Machine-learning estimates, not calculations

Crystal & Theory & Remark & Work of separation [J/m²] \\
\hline
Fm3̄m Co₂MnSn(110)/C2/c Ba₂ZnO₃(001) interface & ML-predicted r2SCAN+rVV10 & this method failed a lab check: work of separation & 1.31 \\
Fm3̄m NbN(100)/Cmcm CaPtO₃(010) interface & ML-predicted r2SCAN+rVV10 & this method failed a lab check: work of separation & 1.8 \\
Pm3̄n V₃Sn(100)/Fm3̄m ScS(100) interface & ML-predicted r2SCAN+rVV10 & - & 1.68 \\
Cmcm ZrSi(001)/P6̄m2 MoP(0001) interface & ML-predicted r2SCAN+rVV10 & - & 4.04 \\
I4̄2d MgGeP₂(001)/Pnma MgB₄(101) interface & ML-predicted r2SCAN+rVV10 & - & 2.11 \\
P6̄m2 MoC(112̄0)/R3̄c LaCuO₃(101̄4) interface & ML-predicted r2SCAN+rVV10 & - & 3.79 \\
Pnma TiSi(210)/Fm3̄m Al(100) interface & ML-predicted r2SCAN+rVV10 & - & 2.27 \\
Pm3̄m NbIr₃(110)/P6/mmm AlB₂(0001) interface & ML-predicted r2SCAN+rVV10 & - & 5.69 \\
P63/mmc Sr(0001) on F-43m InP(111)B & ML-predicted r2SCAN+rVV10 & this method failed a lab check: work of separation & 2.21 \\
KTaO₃(110) with an Y(0001) overlayer & ML-predicted r2SCAN+rVV10 & this method failed a lab check: a work of adhesion's change between two substrates & 2.37 \\
Fm3̄m Pt(100)/P6₃/mmc AuSn(101̄0) interface & ML-predicted r2SCAN+rVV10 & - & 3.02 \\
Pnma ZrGe(010) on Fm-3m GeTe(110) & ML-predicted r2SCAN+rVV10 & this method failed a lab check: work of separation & 1.62 \\
Pm3̄m TlCl(110)/Fm3̄m LiF(100) interface & ML-predicted r2SCAN+rVV10 & - & 0.3 \\
C2/c CaGa₄O₇(201̄)/P3̄m1 BaMg₂As₂(0001) interface & ML-predicted r2SCAN+rVV10 & - & 2.11 \\
Fm3̄m Cu(100)/Pm3̄m KMgF₃(110) interface & ML-predicted r2SCAN+rVV10 & this method failed a lab check: work of separation & 0.51 \\
Na(110) on BaO-ended BaTiO3(001) (cubic perovskite structure) & ML-predicted r2SCAN+rVV10 & this method failed a lab check: a work of adhesion's change between two substrates & 0.35 \\
Pnnm NiSb₂(010)/C2/m TaSb₂(001) interface & ML-predicted r2SCAN+rVV10 & - & 2.13 \\
I4/mmm Ca₄As₂O(001)/F4̄3m TaRuSb(110) interface & ML-predicted r2SCAN+rVV10 & - & 1.24 \\
I4/mcm CoSn₂(100)/P2₁/m ZrSe₃(001) interface & ML-predicted r2SCAN+rVV10 & this method failed a lab check: work of separation & 0.5 \\
Cc Ga2Se3(010) on I-42d CuGaS2(110) & ML-predicted r2SCAN+rVV10 & - & 1.25 \\
I4/mcm Pt₃Ge(211)/P2₁2₁2₁ BaGeO₃(001) interface & ML-predicted r2SCAN+rVV10 & this method failed a lab check: work of separation & 1.05 \\
rutile-structured GeO₂(101) with a RuAl(110) overlayer & ML-predicted r2SCAN+rVV10 & this method failed a lab check: a work of adhesion's change between two substrates & 2.85 \\
P6₃/mmc ZrNi₃(101̄0)/P312 SrGeTeO₆(0001) interface & ML-predicted r2SCAN+rVV10 & this method failed a lab check: work of separation & 1.35 \\
Fm3̄m TaC(100)/Pm3̄m LaCd(110) interface & ML-predicted r2SCAN+rVV10 & - & 1.86 \\